Estimates, from a fitted model

Columns: ML-estimated bulk modulus K [gigapascals]; ML-estimated thermal conductivity [W/(m K)]; ML-estimated average atomic volume [Å³]
SrCr2F6, 60, 2.37, 14.36
Mn4H6BrNO7, 50, 1.90, 11.07
Ba0.92Ni4Sb3.7Sn8.3, 80, 19.5, 22.9
Ge2Rh, 150, 15.2, 15.90
TeB12, 150, 32.5, 8.92
KSe2O6, 24, 1.66, 15.77
Co2Ca3Sb4O12, 62, 1.90, 14.93
Cr2Mn17, 110, 7.0, 12.62
B0.67C0.17N0.83, 120, 46.5, 9.48
BaYb4O7, 130, 3.14, 14.10
Yb0.92Cs0.08Zn, 36, 17.2, 25.8
EuHO, 56, 3.27, 14.32
Ca3NaO4, 100, 11.4, 13.54
Ba0.1Sr0.9Sc2Te4, 45, 1.18, 30.7
FeI2O6, 42, 2.30, 14.55
Pd2Gd3P3 (space group Cmcm, No. 63), 100, 9.4, 20.0